Rough figures, taken from calculations and perturbed at random

crystal  symmetry  system  theory  remark  result
monoclinic HfO2  -  oxygen–niobium complex (O_i–Nb_Hf)  approximate HSE06  -  (-2/-1) defect level above the top of the valence band 3.61 eV
theta-Al2O3  C2/m, no. 12  nitrogen incorporated on the oxygen sublattice (NO)  approximate HSE06  -  (+2/+3) defect level above the top of the valence band 0.21 eV
4H-SiC  P63mc  Cl on C's site next to Ga on Si's site  approximate HSE06  -  complex binding energy (positive = bound) for Cl_C^{+1} + Ga_Si^{-1} -> (Cl_C–Ga_Si)^{0} 1.23 eV
wurtzite AlN  P63mc, no. 186  hafnium–hafnium complex (HfAl–HfAl)  approximate HSE06  -  complex binding energy (positive = bound) for Hf_Al^{0} + Hf_Al^{+1} -> (Hf_Al–Hf_Al)^{+1} 0.65 eV
ordered Hf0.5Zr0.5O2  Pc, no. 7  hydrogen–vacancy complex (H_i–V_Hf), an ordered alloy  approximate HSE06  the host may rearrange around v_Hf–H_i(0); v_Hf(0) can rearrange into a lower defect; the host may rearrange around v_Hf(0); v_Hf can rearrange into a lower defect  complex binding energy (positive = bound) for neutral pair from neutral constituents 5 eV
β-Si3N4  P63/m  C on Si's site next to a vacancy of Si  approximate HSE06  C_Si–v_Si can rearrange into a lower defect; v_Si can rearrange into a lower defect  complex binding energy (positive = bound) for C_Si^{0} + V_Si^{0} -> (C_Si–V_Si)^{0} 2.56 eV
Si2N2O  Cmc21, no. 36  copper interstitial migration, orthorhombic, charge state +1  approximate r²SCAN  -  migration energy along [0 0 1] 0.07 eV
diamond cubic Si  Fd-3m  Te on Si's site next to Zn on Si's site  approximate HSE06  -  complex binding energy (positive = bound) for E_F at the CBM 2.2 eV
bixbyite Y2O3  -  hydrogen–nitrogen complex (H_i–N_O)  approximate HSE06  -  (-2/0) defect level above the top of the valence band 4.77 eV
monoclinic ZrO2  -  vacancy–fluorine complex (VO–FO)  approximate HSE06  -  complex binding energy (positive = bound) for F_O^{0} + V_O^{-1} -> (F_O–V_O)^{-1} 0.38 eV
wurtzite GaN  P63mc  Be on Ga's site next to Fe on Ga's site  approximate HSE06  -  complex binding energy (positive = bound) for E_F at the VBM 0.5 eV
beta-Ga2O3  C2/m  N on O's site next to Zn on Ga's site  approximate HSE06  -  complex binding energy (positive = bound) for N_O^{+2} + Zn_Ga^{0} -> (N_O–Zn_Ga)^{+2} 1.47 eV
HfSiO4  I41/amd  Si vacancy  approximate HSE06  v_Si(+2) can rearrange into a lower defect; the host may rearrange around v_Si(+2); v_Si(0) can rearrange into a lower defect; v_Si can rearrange into a lower defect  (0/+2) defect level above the top of the valence band 0.17 eV
GaAs (gallium arsenide)  F-43m, no. 216  iron interstitial migration, zinc-blende, charge state +1, unpaired electrons: 3  approximate r²SCAN  The search reached its limit of time before it had tried every likely hop, so a lower path is likelier than usual  3D migration energy barrier E_m 0.81 eV
Sc2O3 (scandium oxide)  Ia-3, no. 206  calcium interstitial migration, bixbyite, charge state +2  approximate r²SCAN  -  3D migration energy barrier E_m 2.96 eV